Machine-learning estimates, not calculations

Crystal, Functional, Remark, Work of separation [J/m²]
TiAlN2(001) (P4/mmm) [rock salt (100)]/NbGa3(001) (I4/mmm), ML-r2SCAN+rVV10, -, 2.1
Pnma TiSi(110) on P63/mmc Tm(0001), ML-r2SCAN+rVV10, -, 3
Hf5Si3(10-10) (P6_3/mcm)/YIr2(110) (Fd-3m), ML-r2SCAN+rVV10, -, 6.1
AcH2(111) (Fm-3m)/MoSi2(101) (I4/mmm), ML-r2SCAN+rVV10, -, 1.9
Ir(111)/B-ended MgB2(10−14) stack, ML-r2SCAN+rVV10, "this method has passed no lab check, and failed one on pairs that react", 3.6
NbGe2(10-10) (P6_222)/AgYTe2(100) (P-42_1m), ML-r2SCAN+rVV10, this method failed a lab check: work of separation, 1.1
TmTl(100) (Pm-3m)/Ga2O3(0001) (R-3c), ML-r2SCAN+rVV10, this method failed a lab check: work of separation, 3.3
AuSn(10-11) (P6_3/mmc)/Hf2Ge(101) (I4/mcm), ML-r2SCAN+rVV10, -, 2.7
Fm-3m PaAs(100) on P-6m2 MoP(0001), ML-r2SCAN+rVV10, -, 3.9
AuBr(001) (P4_2/ncm)/Al5C3N(0001) (P6_3/mmc), ML-r2SCAN+rVV10, -, 0.3
Ni3Sn4(001) (C2/m)/BaTiO3(100) (P4mm), ML-r2SCAN+rVV10, this method failed a lab check: work of separation, 1.4
Pd(001)/NiSi(210) stack, ML-r2SCAN+rVV10, "this method has passed no lab check, and failed one on pairs that react", 4
Pm-3m ThRh3(100) on P-1 Nb2Se9(001), ML-r2SCAN+rVV10, this method failed a lab check: work of separation, 3.3
Sb(0001) on Al-ended AlB2(0001) (aluminium diboride structure), ML-r2SCAN+rVV10, "this method has passed no lab check, and failed one on pairs that react", 0.6
Ru7B3(11-20) (P6_3mc)/IrO2(100) (P4_2/mnm), ML-r2SCAN+rVV10, -, 3.8
TiAl(101)/NaTaO3(001) stack, ML-r2SCAN+rVV10, this method failed a lab check: a work of adhesion's change between two substrates, 1.8
Bi2OS2(001) (P4/nmm)/RuS2(100) (Pa-3), ML-r2SCAN+rVV10, -, 1.2
Pt2Ge(10-10) (P-62m)/CaSO4(010) (Cmcm), ML-r2SCAN+rVV10, this method failed a lab check: work of separation, 0.4
La2O2S(0001) (P-3m1)/SrMg2N2(0001) (P-3m1), ML-r2SCAN+rVV10, -, 0.9
Ir(001) on CaMoO4(112) (scheelite structure), ML-r2SCAN+rVV10, this method failed a lab check: a work of adhesion's change between two substrates, 1.1
ZnSe(110) (F-43m)/SrCu2O2(100) (I4_1/amd), ML-r2SCAN+rVV10, -, 0.5
ZrGe(001) (Pnma)/AgCuS(001) (Cmcm), ML-r2SCAN+rVV10, this method failed a lab check: work of separation, 2
Ti3AlN(100) (Pm-3m)/WN(0001) (P-6m2), ML-r2SCAN+rVV10, -, 4.9
Mo3Si(100) (Pm-3n)/V3Si(100) (Pm-3n), ML-r2SCAN+rVV10, -, 5.3